## Pd(111) on Al-ended LiAlO2(101) (γ-LiAlO2 structure)
ML-r2SCAN+rVV10 with HSE06 band edges results
barrier height ΦBn: 3.74 eV

## Tl(0001) bonded to ZrO2-terminated BaZrO3(001) (cubic perovskite type)
ML-r2SCAN+rVV10 with HSE06 band edges results
barrier height ΦBn: 1.48 eV

## Al(001) bonded to ZrO2(101) (tetragonal zirconia structure)
ML-r2SCAN+rVV10 with HSE06 band edges results
barrier height ΦBn: 1.22 eV

## Cr(110) bonded to MgF2(100) (rutile type)
ML-r2SCAN+rVV10 with HSE06 band edges results
barrier height ΦBn: 2.75 eV